# Output of a DFT surrogate for real and hypothetical materials

We ran ML-DFT-r2SCAN on barium ytterbium nickel germanide (BaYb5NiGe4) in C2/m, no. 12 and found that its mean phonon frequency is 107 cm-1.
When Nb4ON3 in I4/mmm, no. 139 is calculated with ML-DFT-r2SCAN, the mean phonon frequency is 326 cm-1.
We ran ML-DFT-r2SCAN on BaPdF4 in I4/mcm and found that its mean phonon frequency is 229 cm-1.
When BeGaO(LuO3) in Pnma, no. 62 is calculated with ML-DFT-r2SCAN, the mean phonon frequency is 422 cm-1.
When Li2SrSiO4 in P63cm is calculated with ML-DFT-r2SCAN, the mean phonon frequency is 433 cm-1.
We ran ML-DFT-r2SCAN on tungsten oxide (W4O5) in P42/nmc, no. 137 and found that its mean phonon frequency is 349 cm-1.
We ran ML-DFT-r2SCAN on K2BiSi2O5(CO3) in P6322 and found that its mean phonon frequency is 449 cm-1.
We ran ML-DFT-r2SCAN on BTiTeO6 in C2/c, no. 15 and found that its mean phonon frequency is 469 cm-1.
When N4H8Cl2NpO3 in C2/c is calculated with ML-r²SCAN+rVV10, the mean phonon frequency is 1063 cm-1.
We ran ML-r²SCAN+rVV10 on In2SiSe in I-42d, no. 122 and found that its mean phonon frequency is 164 cm-1.
We ran ML-DFT-r2SCAN on Sc2RuAl3 intermetallic in P63/mmc, no. 194 and found that its mean phonon frequency is 226 cm-1.
When Sr2TeBr2 in P-3m1, no. 164 is calculated with ML-r²SCAN+rVV10, the mean phonon frequency is 99 cm-1.